1. tetragonal Sn4SSe4 (I4/m): ML-r²SCAN+rVV10 hyperbolic spectral bandwidth Δ(ħω) 0.00 eV
2. monoclinic Pd8Si2Sb (C2/m): ML-r2SCAN meta-GGA hyperbolic spectral bandwidth Δ(ħω) 0.00 eV
3. Pt6Te (R-3m): ML-r2SCAN meta-GGA hyperbolic spectral bandwidth Δ(ħω) 0.00 eV
4. monoclinic intermetallic Zr2Pt2In3 (C2/m): ML-r2SCAN meta-GGA hyperbolic spectral bandwidth Δ(ħω) 0.00 eV
5. tetragonal intermetallic Sr2Pd4Ag3Ga (P-4m2): ML-r2SCAN meta-GGA hyperbolic spectral bandwidth Δ(ħω) 0.00 eV
6. orthorhombic CuZn3Si (copper zinc silicide) (Cmcm): ML-r2SCAN meta-GGA hyperbolic spectral bandwidth Δ(ħω) 0.00 eV
7. monoclinic Ba2SrCu12Sn3P6 (Pm): ML-r2SCAN meta-GGA hyperbolic spectral bandwidth Δ(ħω) 0.00 eV
8. orthorhombic Pr2AlSi2 (praseodymium aluminum silicide) (Immm): ML-r2SCAN meta-GGA hyperbolic spectral bandwidth Δ(ħω) 0.00 eV
9. monoclinic intermetallic Ag3Au2Bi2 (C2/m): ML-r2SCAN meta-GGA hyperbolic spectral bandwidth Δ(ħω) 0.00 eV
10. tetragonal TiAuSb (titanium gold antimonide) (I4/mmm): ML-r2SCAN meta-GGA hyperbolic spectral bandwidth Δ(ħω) 0.00 eV
11. Sc6Mn4Zn5Fe9Pd6 (P63/mmc): ML-r2SCAN meta-GGA hyperbolic spectral bandwidth Δ(ħω) 0.00 eV
12. trigonal TmH3 (thulium hydride) (P-3c1): ML-r2SCAN meta-GGA hyperbolic spectral bandwidth Δ(ħω) 0.00 eV
13. orthorhombic intermetallic SrRuCu (Imma): ML-r2SCAN meta-GGA hyperbolic spectral bandwidth Δ(ħω) 0.00 eV
14. Sc4InGa (C2/m): ML-r2SCAN meta-GGA hyperbolic spectral bandwidth Δ(ħω) 0.00 eV
15. tetragonal SLa2ScAg (P4/mmm): ML-r2SCAN meta-GGA hyperbolic spectral bandwidth Δ(ħω) 0.00 eV
16. rhombohedral intermetallic SrPtMg (R-3m): ML-r2SCAN meta-GGA hyperbolic spectral bandwidth Δ(ħω) 0.00 eV